Machine-learning estimates, not calculations

Task: estimate the ML-predicted HSE06 result for a complex of one Au atom in place of a host Si atom and Ni at an interstitial site at nearest-neighbour separation in diamond cubic Si (Fd-3m).
Answer: pair binding energy (Au_Si(0) + Ni_i(0) → Au_Si–Ni_i(0)) 0.64 eV

Q: What does ML-HSE06 give for a nearest-neighbor pair of interstitial oxygen and carbon at an oxygen site in bixbyite In2O3 (Ia-3)?
A: The binding energy (positive if they attract) (between neutral defects) is 3.83 eV.

Task: estimate the estimated HSE06 result for Sr substituting for Zr directly beside one Ba atom in place of a host Zr atom in monoclinic ZrO2.
Answer: stabilization energy of the pair in Ba_Zr(0) + Sr_Zr(0) → Ba_Zr–Sr_Zr(0) 1.54 eV

Task: estimate the ML-estimated HSE06 result for Al on Hf's site next to a vacancy of Hf in polar orthorhombic HfO2.
Answer: binding energy, neutral complex from neutral partners 1.16 eV

Task: estimate the ML-predicted HSE06 result for S on the N sublattice in the first coordination shell of the Sn-on-Al substitution in wurtzite AlN (P63mc).
Answer: reaction energy gain for S_N(0) + Sn_Al(-1) → S_N–Sn_Al(-1) 1 eV

Q: What does surrogate HSE06 give for a single Ca atom replacing Ga and B occupying one Ga site side by side in β-Ga2O3?
A: The defect-pair binding energy for B_Ga(0) + Ca_Ga(-1) → B_Ga–Ca_Ga(-1) is 0.42 eV.

Task: estimate the ML-HSE06 result for the Y_Al substitutional defect with the Sn-on-Al substitution as its nearest neighbour in α-Al2O3.
Answer: binding energy for E_F pinned at the valence band's top -0.29 eV

Task: estimate the ML-HSE06 result for the Ge_Si-Si_i pair in 4H-SiC (P63mc).
Answer: pair binding energy for a Fermi level at the conduction band's bottom -0.16 eV

Q: What does ML-estimated HSE06 give for the Mg_Ge-Y_Ge complex in alpha-quartz GeO2 (P3121)?
A: The binding energy for Mg_Ge(0) + Y_Ge(0) → Mg_Ge–Y_Ge(0) is 2.2 eV.

Q: What does surrogate HSE06 give for a complex of a Be atom occupying a Si site and a N interstitial in alpha-quartz SiO2 (P3221)?
A: The association energy for Be_Si(0) + N_i(+1) → Be_Si–N_i(+1) is 3.91 eV.

Q: What does surrogate HSE06 give for one Hf atom in place of a host Ga atom next to Se on the N sublattice in wurtzite GaN?
A: The binding energy for E_F pinned at the conduction band's bottom is -0.72 eV.

Task: estimate the ML-HSE06 result for a nearest-neighbor pair of an extra, interstitial manganese atom and beryllium replacing a germanium atom in diamond-cubic Ge (Fd-3m).
Answer: association energy for Be_Ge(-2) + Mn_i(+2) → Be_Ge–Mn_i(0) 1.48 eV

Task: estimate the ML-HSE06 result for the Hf_Si-Y_Si complex in beta-Si3N4.
Answer: complex binding energy with E_F at mid-gap 0.05 eV

Task: estimate the ML-estimated HSE06 result for substitutional N on the P site in the first coordination shell of Te substituting for P in zinc-blende InP.
Answer: binding energy of the neutral pair 0.11 eV

Task: estimate the ML-estimated HSE06 result for Li on Ga's site next to Nb on Ga's site in zinc-blende GaAs.
Answer: neutral complex dissociation energy 2.01 eV

Task: estimate the ML-predicted HSE06 result for a vacancy left by a missing Mo atom paired with a single Y atom replacing Mo at nearest-neighbour distance in bulk 2H-MoS2.
Answer: neutral complex dissociation energy 1.59 eV